{"compound": "monoclinic RbTaNb2O8", "space_group": "P2/c, monoclinic", "method": "ML-r2SCAN+rVV10", "hole mass [m_e]": 5.5}
{"compound": "RhSi2O(AsO4)3", "space_group": "P321", "method": "ML-r2SCAN meta-GGA", "hole mass [m_e]": 11.1}